A fitted model's guesses for possibly hypothetical materials (not calculations)

ML-r2SCAN run on orthorhombic Ba₂Co₄Si₅ (No. 63) finished: formation energy per atom = -0.4 eV atom⁻¹
ML-r2SCAN with HSE06 band edges run on Ti₃SiC₂–Ge (111) interface (remark: this method failed a lab check) finished: n-type SBH = 0.5 eV
ML-r2SCAN+rVV10 run on Hf₀.₇₂Al₀.₂₄Zr₀.₀₄O₁.₈₈ glass (remark: a learned potential made the glass) finished: formation energy E_f = -3.6 eV atom⁻¹
ML-r2SCAN run on LaV3Se3 (P63/m), (23-50) surface finished: vacuum work function = 3.5 eV
ML-r2SCAN+rVV10 run on Ge₀.₆₉Si₀.₃₁Ox glass (remark: a learned potential made the glass) finished: density = 3.2 g/cm^3
ML-r2SCAN run on tetragonal ZnGa₂Sn₁₅Hg₆ (112) surface (No. 140) finished: vacuum work function = 4.2 eV
ML-r2SCAN run on crystalline TaAlN₂/a-HfSiO₄ gate stack, interfacial oxygen 7 nm⁻² (remark: a learned potential made the glass; this method failed a lab check) finished: effective work function (EWF) = 4.8 eV
ML-r2SCAN run on Si₀.₅₄Mo₀.₄₆ glass (remark: a learned potential made the glass) finished: formation energy E_f = -0.1 eV atom⁻¹